{"compound": "monoclinic CaPtAl₁₁", "space_group": "C2/m", "method": "ML-r2SCAN", "volume [A^3/atom]": 17.2}
{"compound": "hexagonal Al₅SbSe₉", "space_group": "P6₃cm", "method": "ML-r2SCAN+rVV10", "volume [A^3/atom]": 25.6}